{"formula": "monoclinic Y2Si2O7(010)/tetragonal HfO2(100) heterostructure", "xc": "ML-r²SCAN+rVV10 with HSE06 band edges", "barrier height for holes going from the film to the substrate [eV]": -0.17}
{"formula": "RbCu2PS4", "sg": "Pmn2_1, No. 31", "xc": "ML-r²SCAN", "hole effective mass [mₑ]": 1.47}
{"formula": "Zn4MoN4", "sg": "P-43m", "case": "(110) surface", "xc": "ML-r²SCAN", "E_vac − E_F [eV]": 4.02}
{"formula": "Ge32AsSe31", "sg": "Pm-3m, No. 221", "xc": "ML-r²SCAN", "elastic shear modulus [GPa]": 37.3}
{"formula": "ZnPd2Si4O12", "sg": "P-1, No. 2", "xc": "ML-r²SCAN+U+rVV10", "compression modulus [GPa]": 65}
{"formula": "YZr2Al6", "sg": "P6/mmm, No. 191", "xc": "ML-r²SCAN", "predicted bandgap energy [eV]": 0.00}
{"formula": "Sb(0001) on top of rock salt-structured KCl(110)", "xc": "ML-r²SCAN+rVV10 with HSE06 band edges", "n-type Schottky barrier [eV]": 3.51}
{"formula": "YZrNi4Pd2", "sg": "P4/m, No. 83", "xc": "ML-r²SCAN", "elastic shear modulus [GPa]": 63}
{"formula": "InGaO3", "sg": "Pnma", "case": "Mg on Ga's site", "xc": "ML-r²SCAN with HSE06 band edges", "remark": "further charges may be stable", "(−/0) thermodynamic transition level above the valence band edge [eV]": 0.98}
{"formula": "UTi11BN14", "sg": "P-31m", "case": "(10-11) surface", "xc": "ML-RPBE", "E_ad of C using RPBE [eV]": 2.74}
{"formula": "Sb10H11Cl4CuN3", "sg": "P-1, No. 2", "xc": "ML-r²SCAN+rVV10", "formation enthalpy [eV atom⁻¹]": -0.32}
{"formula": "La9Zn27Ga6Sb4Pt6", "sg": "Immm, No. 71", "xc": "ML-r²SCAN", "formation enthalpy [eV atom⁻¹]": -0.61}
{"formula": "tetragonal SrWO4(101)/rhombohedral Bi2GeTe4(0001) heterostructure", "xc": "ML-r²SCAN+rVV10 with HSE06 band edges", "barrier height for holes going from the film to the substrate [eV]": -1.94}
{"formula": "V2Se", "sg": "P4/nmm, No. 129", "xc": "ML-vdW-DF-cx", "predicted bandgap energy [eV]": 0.00}
{"formula": "GaTe12", "sg": "P4_2/mnm, No. 136", "xc": "ML-r²SCAN", "elastic shear modulus [GPa]": 8.8}
{"formula": "Bi", "sg": "R-3m, No. 166", "case": "isolated Zr solute atom", "xc": "ML-r²SCAN+rVV10", "solution energy relative to the elemental solute [eV]": 0.82}